{"formula": "Sc2Si2Se", "sg": "P-6m2", "xc": "ML-r2SCAN", "predicted band gap [eV]": 0.00}
{"formula": "Rh2Cu9H", "sg": "P-3m1", "xc": "ML-r2SCAN", "predicted band gap [eV]": 0.00}